Estimates, from a fitted model

For each compound: ML-estimated shear modulus [GPa]; ML-estimated room-temperature thermal conductivity [W/(m K)]; ML-estimated Debye θ [K]; ML-estimated bulk modulus [gigapascals]
Sm2Al2ZnO7: 92, 2.83, 536, 176
Sc57Fe13: 32.1, 6.8, 347, 69
Ba3Sb2: 15.2, 0.95, 158, 29.4
Fm-3m Sr2TiSiS6: 30.5, 0.79, 324, 61
I-42m AgMg2AlS4: 20.8, 1.51, 311, 65
V5.9Cr0.1Sn5: 67, 3.88, 360, 111
W1.08Nb0.9Cr3.6984Mn0.3216: 105, 23.6, 439, 244
I4/mmm F2Se: 9.1, 1.65, 181, 16.5